Machine-learning estimates, not calculations

We ran surrogate r2SCAN+rVV10 on YPd$_3$(110)/V$_3$B$_2$(201) and found that its work of separation is 4 J/m².
When YbHg(111)/4H silicon carbide (10-10) is calculated with surrogate r2SCAN+rVV10 (remark: this method failed a lab check: work of separation), the work of separation is 2.4 J/m².
When dimolybdenum carbide (010)/technetium(10-10) is calculated with surrogate r2SCAN+rVV10, the work of separation is 4.99 J/m².
When P213 PtAl(100) on Pnma Co2Si(001) is calculated with surrogate r2SCAN+rVV10, the work of separation is 3.2 J/m².
We ran surrogate r2SCAN+rVV10 on P63/mmc Tb(10-11) on P4/mmm TiAlN2(001) [rock salt (100)] and found that its work of separation is 2.4 J/m².
We ran surrogate r2SCAN+rVV10 on gallium(III) selenide (010)/ScNiSb(110) and found that its work of separation is 1.29 J/m².
We ran surrogate r2SCAN+rVV10 on hafnium monosilicide (110)/potassium tetrafluoroaluminate (001) (remark: this method failed a lab check: work of separation) and found that its work of separation is 0.45 J/m².
When R-3m Bi(01-12) on P42/mnm SnO2(110) is calculated with surrogate r2SCAN+rVV10 (remark: this method failed a lab check: work of separation), the work of separation is 1.1 J/m².
When P63/mmc Nb2AlC(0001) on C2/c V2Se9(110) is calculated with surrogate r2SCAN+rVV10 (remark: this method failed a lab check: work of separation), the work of separation is 3.16 J/m².
We ran surrogate r2SCAN+rVV10 on BaNbO$_3$(100)/Ba$_4$Sb$_2$O(001) (remark: this method failed a lab check: work of separation) and found that its work of separation is 0.95 J/m².
When tantalum diboride (0001)/niobium gallium carbide (0001) is calculated with surrogate r2SCAN+rVV10, the work of separation is 6.77 J/m².
When Pm-3n Mo3Ge(100) on Fm-3m K2SnCl6(100) is calculated with surrogate r2SCAN+rVV10 (remark: this method failed a lab check: work of separation), the work of separation is 1.3 J/m².
When silicon ditelluride (0001)/zinc silicon nitride (100) is calculated with surrogate r2SCAN+rVV10 (remark: this method failed a lab check: work of separation), the work of separation is 0.58 J/m².
We ran surrogate r2SCAN+rVV10 on copper(I) chloride (100)/CaZnF$_4$(001) and found that its work of separation is 0.54 J/m².
When CoSn(10-10)/Co$_2$MnSi(111) is calculated with surrogate r2SCAN+rVV10, the work of separation is 3.86 J/m².
When cesium oxide (0001)/bismuth oxyselenide (101) is calculated with surrogate r2SCAN+rVV10, the work of separation is 0.37 J/m².
We ran surrogate r2SCAN+rVV10 on Os(0001) on LaAlO3(11−20) (rhombohedral perovskite structure) (remark: this method failed a lab check: a work of adhesion's change between two substrates) and found that its work of separation is 1.54 J/m².
When copper(110)/YZn(100) is calculated with surrogate r2SCAN+rVV10, the work of separation is 3.44 J/m².
When lithium(100)/tungsten carbide (10-10) is calculated with surrogate r2SCAN+rVV10, the work of separation is 2.76 J/m².
We ran surrogate r2SCAN+rVV10 on tin(100)/Pt$_3$Si(10-1) and found that its work of separation is 2.12 J/m².
When K$_2$PtS$_2$(011)/calcium sulfide (100) is calculated with surrogate r2SCAN+rVV10, the work of separation is 0.33 J/m².
We ran surrogate r2SCAN+rVV10 on trimolybdenum silicide (100)/ferric oxide (10-11) (remark: this method failed a lab check: work of separation) and found that its work of separation is 3.15 J/m².
We ran surrogate r2SCAN+rVV10 on Pt$_2$B(0001)/erbium(0001) and found that its work of separation is 4.59 J/m².
When V$_6$C$_5$(0001)/PtCoO$_2$(0001) is calculated with surrogate r2SCAN+rVV10, the work of separation is 6.72 J/m².
We ran surrogate r2SCAN+rVV10 on copper(110)/beryllium sulfide (100) (remark: this method failed a lab check: work of separation) and found that its work of separation is 1.49 J/m².
When Rb$_2$HgO$_2$(110)/barium ditelluride (100) is calculated with surrogate r2SCAN+rVV10, the work of separation is 0.39 J/m².
When LiRhO$_2$(10-14)/rubidium manganese fluoride (100) is calculated with surrogate r2SCAN+rVV10, the work of separation is 1.75 J/m².
We ran surrogate r2SCAN+rVV10 on AgYTe$_2$(001)/terbium nitride (100) and found that its work of separation is 0.68 J/m².
We ran surrogate r2SCAN+rVV10 on Ir$_4$Si$_5$(001)/YMg(110) and found that its work of separation is 3.02 J/m².
We ran surrogate r2SCAN+rVV10 on Ga$_2$AsP(100) [zincblende (110)]/strontium hydride (100) and found that its work of separation is 1.15 J/m².
When Fm-3m Co2MnAl(100) on Fm-3m Pt(100) is calculated with surrogate r2SCAN+rVV10, the work of separation is 5.98 J/m².
When diplatinum silicide (101)/aluminum(111) is calculated with surrogate r2SCAN+rVV10, the work of separation is 2.92 J/m².